At the ML-r2SCAN+rVV10 level, TaBO4(110) with a Pr(0001) overlayer (remark: this method failed a lab check) shows an ideal work of separation of 2.19 J/m2.